{"compound": "film of Al (110) on SrO (100)", "method": "ML-r2SCAN+rVV10 with HSE06 band edges", "remark": "this method failed a lab check", "n-type Schottky barrier height [eV]": 0.8}
{"compound": "P-6m2 TaN(10-10) on R-3m Sb2Te3(0001)", "method": "ML-r2SCAN+rVV10 with HSE06 band edges", "remark": "this method failed a lab check", "n-type Schottky barrier height [eV]": 0.4}
{"compound": "film of Pt (111) on LaYO₃ (110)", "method": "ML-r2SCAN+rVV10 with HSE06 band edges", "remark": "this method failed a lab check", "n-type Schottky barrier height [eV]": 3.9}
{"compound": "Im-3m Na(100) on P-3m1 HfS2(0001)", "method": "ML-r2SCAN+rVV10 with HSE06 band edges", "remark": "this method failed a lab check", "n-type Schottky barrier height [eV]": 0.2}
{"compound": "film of K (110) on MgAl₂C₂ (0001)", "method": "ML-r2SCAN+rVV10 with HSE06 band edges", "remark": "this method failed a lab check", "n-type Schottky barrier height [eV]": 0.9}
{"compound": "R-3m As(0001) on P-3m1 SrZn2As2(10-11)", "method": "ML-r2SCAN+rVV10 with HSE06 band edges", "remark": "this method failed a lab check", "n-type Schottky barrier height [eV]": 1.1}
{"compound": "R-3m PdCoO2(0001) on F-43m NbFeSb(110)", "method": "ML-r2SCAN+rVV10 with HSE06 band edges", "remark": "this method failed a lab check", "n-type Schottky barrier height [eV]": 0.7}
{"compound": "Fm-3m Ir(100) on F-43m InP(110), fit 4", "method": "ML-r2SCAN+rVV10 with HSE06 band edges", "remark": "this method failed a lab check", "n-type Schottky barrier height [eV]": 0.2}
{"compound": "Pm-3m Sc3InN(100) on Pnma SrCO3(001)", "method": "ML-r2SCAN+rVV10 with HSE06 band edges", "remark": "this method failed a lab check", "n-type Schottky barrier height [eV]": 0.8}
{"compound": "P42/mnm MoO2(100) on Pbca PdS2(001)", "method": "ML-r2SCAN+rVV10 with HSE06 band edges", "remark": "this method failed a lab check", "n-type Schottky barrier height [eV]": 0.7}
{"compound": "Im-3m Mo(100) on P42/nmc ZrO2(001)", "method": "ML-r2SCAN+rVV10 with HSE06 band edges", "remark": "this method failed a lab check", "n-type Schottky barrier height [eV]": 1.3}
{"compound": "film of In (101) on ThS₂ (001)", "method": "ML-r2SCAN+rVV10 with HSE06 band edges", "remark": "this method failed a lab check", "n-type Schottky barrier height [eV]": 0.2}
{"compound": "P42/mnm TaO2(100) on I-42m Cu2CdSiTe4(103)", "method": "ML-r2SCAN+rVV10 with HSE06 band edges", "remark": "this method failed a lab check", "n-type Schottky barrier height [eV]": 0.6}
{"compound": "film of Nb₃Pt (111) on BaSiF₆ (101̄0)", "method": "ML-r2SCAN+rVV10 with HSE06 band edges", "remark": "this method failed a lab check", "n-type Schottky barrier height [eV]": 3.1}
{"compound": "Im-3m Nb(110) on Fm-3m BaF2(111)", "method": "ML-r2SCAN+rVV10 with HSE06 band edges", "remark": "this method failed a lab check", "n-type Schottky barrier height [eV]": 2.2}
{"compound": "film of Ta₂N (0001) on CaMg₂Bi₂ (0001)", "method": "ML-r2SCAN+rVV10 with HSE06 band edges", "remark": "this method failed a lab check", "n-type Schottky barrier height [eV]": 0.2}
{"compound": "film of MoN (101̄0) on CaO (100), lattice match 2", "method": "ML-r2SCAN+rVV10 with HSE06 band edges", "remark": "this method failed a lab check", "n-type Schottky barrier height [eV]": 2.1}
{"compound": "film of FePt (001) on BaS₃ (100)", "method": "ML-r2SCAN+rVV10 with HSE06 band edges", "remark": "this method failed a lab check", "n-type Schottky barrier height [eV]": 1.6}
{"compound": "film of tetragonal YSi₂ (101) on Cu₃VSe₄ (110)", "method": "ML-r2SCAN+rVV10 with HSE06 band edges", "remark": "this method failed a lab check", "n-type Schottky barrier height [eV]": 0.7}
{"compound": "Im-3m Ra(100) on R-3c TeO3(12-32)", "method": "ML-r2SCAN+rVV10 with HSE06 band edges", "remark": "this method failed a lab check", "n-type Schottky barrier height [eV]": -0.3}
{"compound": "Fm-3m Pb(100) on Pbcn MgNb2O6(100)", "method": "ML-r2SCAN+rVV10 with HSE06 band edges", "remark": "this method failed a lab check", "n-type Schottky barrier height [eV]": 1.5}
{"compound": "film of YGa₂ (101̄1) on MgTiO₃ (0001)", "method": "ML-r2SCAN+rVV10 with HSE06 band edges", "remark": "this method failed a lab check", "n-type Schottky barrier height [eV]": 0.8}
{"compound": "film of Pt₂B (0001) on Sb₂S₃ (100)", "method": "ML-r2SCAN+rVV10 with HSE06 band edges", "remark": "this method failed a lab check", "n-type Schottky barrier height [eV]": 0.9}
{"compound": "P63/mmc Nb2AlC(0001) on Fm-3m LiBr(100)", "method": "ML-r2SCAN+rVV10 with HSE06 band edges", "remark": "this method failed a lab check", "n-type Schottky barrier height [eV]": 1.7}